Neural-network predictions for materials that may not exist (not first-principles results).

crystal	space group	functional	reflectance at 633 nm [%]
YP	Fm-3m, cubic	ML-r2SCAN+rVV10	36.1
Sr8Mg4ZnPt	I4/mmm	ML-r2SCAN	64.6
Nb3AlC2	P6_3/mmc, hexagonal	ML-r2SCAN	59.4
Ca2YMgS4	P2/m, monoclinic	ML-r2SCAN+rVV10	8.9
Co4AuAl5	P4/mmm, tetragonal	ML-r2SCAN	48.7
Ta2Mn3Ru3	R3m, rhombohedral	ML-r2SCAN	56.7
Y4BiSb2As	P2/m, monoclinic	ML-r2SCAN+rVV10	37.9
Ir3Y2Ga2	R-3m, rhombohedral	ML-r2SCAN	54.9
Sr2Au3	Immm, orthorhombic	ML-r2SCAN	55.0
Nb5Pd	Cmmm, orthorhombic	ML-r2SCAN	69.0
Ca6Pd5Bi	Cmmm	ML-r2SCAN	68.0
Zr3Ni8In	R3m, rhombohedral	ML-r2SCAN	60.8
SmGa4Pt8	I4/mmm, tetragonal	ML-r2SCAN	56.4
Sr2AuZn4Ge3	P-4m2, tetragonal	ML-r2SCAN	46.5
Ba2RhO3F	P4/nmm, tetragonal	ML-r2SCAN	18.3
AlGaNi5S5	C2/m	ML-r2SCAN	43.5
TiPd5Si	P4/mmm, tetragonal	ML-r2SCAN	62.8
Ce9Y3Al2Ir2Ru2	Cmm2, orthorhombic	ML-r2SCAN	56.3
Ba2CuAgN	Pbcm, orthorhombic	ML-r2SCAN	35.9
Ti3Au5	P4/mmm, tetragonal	ML-r2SCAN	50.3
YPt3Al2	P6_3/mmc, hexagonal	ML-r2SCAN	53.6
LaPd	Pm-3m	ML-r2SCAN	48.9
TiRu3Al2	P4/mmm, tetragonal	ML-r2SCAN	38.4
YZnTe2	Amm2, orthorhombic	ML-r2SCAN+rVV10	33.7